Machine-learning estimates, not calculations

Calculations on Fm-3m BaS(100) on P-3m1 CaMg2N2(0001) with ML-predicted r²SCAN+rVV10 yield a work of interfacial separation of 0.57 J m-2.
Calculations on Ge₄As₂Te₇ (0001) covered by SiO₂ (100) (P4₃2₁2) with ML-predicted r²SCAN+rVV10 yield a work of interfacial separation of 0.76 J m-2.
Calculations on AlN (101̄0) covered by ZnO₂H₂ (001) with ML-predicted r²SCAN+rVV10 yield a work of interfacial separation of 2.35 J m-2.
With ML-predicted r²SCAN+rVV10, we obtain for P63/mmc Cr2AlC(0001) on Cmcm Hf3AlN(001) a work of interfacial separation of 4.23 J m-2.
Calculations on the Tl (0001)/Mo-terminated Mo₃Si (001) interface with ML-predicted r²SCAN+rVV10 (remark: this method has passed no lab check, and failed one on pairs that react) yield a work of separation (WoS) of 1.87 J m-2.
With ML-predicted r²SCAN+rVV10, we obtain for F-43m BeS(110) on P-4m2 AlInAs2(100) [zincblende (110)] a work of interfacial separation of 0.23 J m-2.
With ML-predicted r²SCAN+rVV10, we obtain for Sr₃BiN (110) covered by V₃S (110) (remark: this method failed a lab check: work of separation) a work of interfacial separation of 1.22 J m-2.
Calculations on the Pb (001)/MgTiO₃ (101̄4) interface with ML-predicted r²SCAN+rVV10 (remark: this method failed a lab check: a work of adhesion's change between two substrates) yield a work of separation (WoS) of 0.41 J m-2.
Calculations on P63/mmc AlTi4N3(0001) on I4/mcm Ta2Si(112) with ML-predicted r²SCAN+rVV10 yield a work of interfacial separation of 4.75 J m-2.
Calculations on hexagonal GaN (101̄0) covered by K₂PtCl₄ (111) with ML-predicted r²SCAN+rVV10 yield a work of interfacial separation of 0.46 J m-2.
Calculations on P63/mmc Mg(10-11) on Pbcn W2C(101) with ML-predicted r²SCAN+rVV10 yield a work of interfacial separation of 3.08 J m-2.
With ML-predicted r²SCAN+rVV10, we obtain for YGa₂ (0001) covered by ZrGe₂ (021) a work of interfacial separation of 2.63 J m-2.
Calculations on Pm-3m TiIr3(110) on I-42m Zr3GeO8(001) with ML-predicted r²SCAN+rVV10 (remark: this method failed a lab check: work of separation) yield a work of interfacial separation of 2.22 J m-2.
With ML-predicted r²SCAN+rVV10, we obtain for TbMg (100) covered by BaNb₇O₉ (001) a work of interfacial separation of 2.53 J m-2.
With ML-predicted r²SCAN+rVV10, we obtain for YOF (0001) covered by ScGe (111) (remark: this method failed a lab check: work of separation) a work of interfacial separation of 0.68 J m-2.
With ML-predicted r²SCAN+rVV10, we obtain for MgAu (110) covered by NdCd (110) a work of interfacial separation of 1.81 J m-2.
With ML-predicted r²SCAN+rVV10, we obtain for ThSe (100) covered by YPd₃ (111) a work of interfacial separation of 2.07 J m-2.
Calculations on Ba₃P₂O₈ (0001) covered by TaTe₄ (100) with ML-predicted r²SCAN+rVV10 (remark: this method failed a lab check: work of separation) yield a work of interfacial separation of 0.29 J m-2.
Calculations on RbBr (100) covered by In₂Si₂O₇ (010) with ML-predicted r²SCAN+rVV10 yield a work of interfacial separation of 0.8 J m-2.
With ML-predicted r²SCAN+rVV10, we obtain for ScPd₃ (110) covered by Ti₃AlC₂ (0001) a work of interfacial separation of 4.37 J m-2.
With ML-predicted r²SCAN+rVV10, we obtain for MgO (100) covered by RbN₃ (001) a work of interfacial separation of 0.42 J m-2.
With ML-predicted r²SCAN+rVV10, we obtain for Ti₂N (210) covered by Hf₂Ge (112) a work of interfacial separation of 3.72 J m-2.
With ML-predicted r²SCAN+rVV10, we obtain for HfGeO₄ (001) covered by RuGe (100) a work of interfacial separation of 1.23 J m-2.
Calculations on CoAl₂O₄ (110) covered by Pt₂Si (112) with ML-predicted r²SCAN+rVV10 (remark: this method failed a lab check: work of separation) yield a work of interfacial separation of 1.47 J m-2.
With ML-predicted r²SCAN+rVV10, we obtain for SrTe (100) covered by PtCoO₂ (0001) (remark: this method failed a lab check: work of separation) a work of interfacial separation of 2.32 J m-2.
Calculations on NbSe₂ (0001) covered by YGa₂ (0001) with ML-predicted r²SCAN+rVV10 yield a work of interfacial separation of 2.63 J m-2.
Calculations on NiS (112̄0) covered by Pt (110) with ML-predicted r²SCAN+rVV10 yield a work of interfacial separation of 2.41 J m-2.
Calculations on CoCr₂O₄ (110) covered by Be (0001) with ML-predicted r²SCAN+rVV10 (remark: this method failed a lab check: work of separation) yield a work of interfacial separation of 1.91 J m-2.
Calculations on Cu₃Ge (001) covered by LuPd (100) with ML-predicted r²SCAN+rVV10 yield a work of interfacial separation of 3.07 J m-2.
With ML-predicted r²SCAN+rVV10, we obtain for GaAs (111)B covered by NbAu₂ (112̄0) (remark: this method failed a lab check: work of separation) a work of interfacial separation of 2.11 J m-2.
Calculations on C2/m TaSb2(20-1) on R-3m Bi4Se3(0001) with ML-predicted r²SCAN+rVV10 yield a work of interfacial separation of 0.53 J m-2.
Calculations on BaSe (100) covered by TbAs (100) with ML-predicted r²SCAN+rVV10 (remark: this method failed a lab check: work of separation) yield a work of interfacial separation of 0.61 J m-2.